ML-DFT (r2SCAN) predicts that amorphous P52H26N22 at 2.289 g/cm³ (remark: a learned potential made the glass) has a DC dielectric constant of 10.